Surrogate-model predictions

{"formula": "caesium chloride-type RuSi(110)/Be(0001) interface", "xc": "ML-r²SCAN+rVV10", "remark": "this method has passed no lab check, and failed one on pairs that react", "work of separation [J/m²]": 3.18}
{"formula": "Pt2Si(100)/MgH2(110) interface", "xc": "ML-r²SCAN+rVV10", "remark": "this method failed a lab check: work of separation", "work of separation [J/m²]": 1.39}